These calculated values have been blurred a little, so none is exact

approximate DFT-HSE06 run on wurtzite aluminum nitride, H_i–v_N center finished: E_bind (neutral defects, positive = bound) = 3.76 eV
approximate DFT-HSE06 run on wurtzite zinc oxide (P63mc, no. 186), S_O–Ag_Zn center finished: E_bind (EF = Ev + Eg/2, positive = bound) = 0.81 eV